AlCu2BS4 [I-4, tetragonal], substitutional magnesium impurity at the aluminum site, Δμ at the growth limit of lowest defect ΔH_f by ML-r²SCAN with HSE06 band edges (remark: further charges may be stable) => ΔH_f (E_F = E_VBM + E_g/2) -0.1 eV
GaAs(111)A grown on Rb2TeCl6(111), fit 2 by ML-r²SCAN+rVV10 (remark: this method failed a lab check) => work of separation W_sep 0.4 J/m²
LuBr2Cl [C2/m, monoclinic] by ML-r²SCAN+rVV10 => predicted electronic band gap 4.4 eV
BiIn7Tl8Se16 [Pbca, orthorhombic] by ML-r²SCAN => hole effective mass m_p* 0.8 m_0
RuSe2(100) grown on ZnO(0001)A by ML-r²SCAN+rVV10 with HSE06 band edges => ΔE_v (RuSe2 relative to ZnO) 1.1 eV
NaTa0.25Sb0.75O3/NaSbO3 heterojunction on KTaO3(001) by an ML model of a dielectric-dependent hybrid+SOC (remark: this method failed a lab check) => ΔE_c (NaSbO3 relative to NaTa0.25Sb0.75O3) -1.0 eV
Hf3Sc5SbO16 [P212121], (102) surface by ML-r²SCAN => specific surface energy 1.5 J/m²
Cr2AlC(0001) deposited on BaSrTi2O6(110) [perovskite (100)] by ML-r²SCAN+rVV10 with HSE06 band edges (remark: this method failed a lab check) => electron injection barrier 0.2 eV
BaZrO3/K0.5Ag0.5Ta0.5Sb0.5O3 on NaSbO3(001) by an ML model of a dielectric-dependent hybrid+SOC (remark: this method failed a lab check) => ΔE_v (BaZrO3 relative to K0.5Ag0.5Ta0.5Sb0.5O3) -0.1 eV
Zn0.6875Cd0.3125Se/Hg0.375Zn0.625Se on Zn0.875Cd0.125Se(001) by ML-HSE06+SOC (remark: this method failed a lab check) => ΔE_v (Zn0.6875Cd0.3125Se relative to Hg0.375Zn0.625Se) -0.2 eV
Si–Mg–In–Al–O glass (26.6 at.% Si, 3.9 at.% Mg, 2.8 at.% In, 2.1 at.% Al and 64.5 at.% O) by ML-r²SCAN+rVV10 (remark: a learned potential made the glass) => tensile modulus 72 GPa
P–Ba–Te–O–N glass (22.3 at.% P, 9.5 at.% Ba, 4.7 at.% Te, 41.3 at.% O and 22.2 at.% N) by ML-r²SCAN with HSE06's shift (remark: a learned potential made the glass; this method failed a lab check) => predicted Tauc gap 4.1 eV
AgMg(110) on Sc2Si2O7(110) (thortveitite structure) by ML-r²SCAN+rVV10 with HSE06 band edges => electron injection barrier 1.3 eV
InNaP2S7 [C2, monoclinic] by ML-HSE06 => predicted electronic band gap 3.2 eV
glassy As<sub>0.25</sub>Te<sub>0.3</sub>Se<sub>0.21</sub>S<sub>0.24</sub> by ML-r²SCAN+rVV10 (remark: a learned potential made the glass) => E_form 0.0 eV/atom
Sn [Fd-3m], dilute In solute by ML-r²SCAN => heat of solution with respect to the pure elemental solute 0.2 eV
YMg(110) grown on InSe(0001) [P63/mmc] by ML-r²SCAN+rVV10 (remark: this method failed a lab check) => work of separation W_sep 1.8 J/m²
Si0.0625Ge0.84375Sn0.09375/ZnSe heterojunction on GaAs(110) by ML-HSE06+SOC (remark: this method failed a lab check) => ΔE_v (Si0.0625Ge0.84375Sn0.09375 relative to ZnSe) 1.7 eV
C8H10Br2N6O2Zn [P-1, triclinic] by ML-r²SCAN => optical dielectric constant calculated with r2SCAN 2.9
WMgN2 [P63/mmc, hexagonal] by ML-r²SCAN => orientation-averaged linear expansion coefficient α(300 K) 5 ×10⁻⁶ K⁻¹
Rb2Mn2Ge2O7 [Cc] by ML-r²SCAN => electron effective mass m* 0.4 m_0
Pt13CuMn3TaSc [R3m, rhombohedral] by ML-r²SCAN => predicted electronic band gap 0.0 eV
Ba0.5Pb0.5SnO3/LaLuO3 heterojunction on LaInO3(001) by an ML model of a dielectric-dependent hybrid+SOC (remark: this method failed a lab check) => ΔE_v (Ba0.5Pb0.5SnO3 relative to LaLuO3) -0.4 eV
Cu(111) deposited on Ag2BaSnS4(001) by ML-r²SCAN+rVV10 with HSE06 band edges (remark: this method failed a lab check) => electron injection barrier 0.8 eV